Surrogate-model predictions

hexagonal VB2(10-12)/cubic Si(110) / ML-r2SCAN+rVV10 (remark: this method failed a lab check: work of separation) / W_sep: 3.16 J m-2
orthorhombic CoB(001)/cubic NbN(100) / ML-r2SCAN+rVV10 / W_sep: 3.13 J m-2
Fd-3m YNi2(111) on F-43m HfPdSn(110) / ML-r2SCAN+rVV10 (remark: this method failed a lab check: work of separation) / W_sep: 3.13 J m-2
orthorhombic PtSi(011)/orthorhombic BaPdS2(010) / ML-r2SCAN+rVV10 (remark: this method failed a lab check: work of separation) / W_sep: 1.59 J m-2